Surrogate-model predictions for real and hypothetical materials (not first-principles results):

With ML-r2SCAN+rVV10, we obtain for C₉H₁₁ClCu₂O₁₀(112) (Cmcm) (from the bulk band edges) an ionization energy of 6.12 eV.

Calculations on Ca₂TlTaO₆(001) (P2₁/c) (from the bulk band edges) with ML-HSE yield an ionization energy of 6.17 eV.

With ML-r²SCAN, we obtain for the (01-15) surface of Hf8O13Se3 (R-3m) (from the bulk band edges) an ionization energy of 5.39 eV.

With ML-HSE, we obtain for the (001) surface of MgGa2SnAs4 (I-42m) (from the bulk band edges) an ionization energy of 5.22 eV.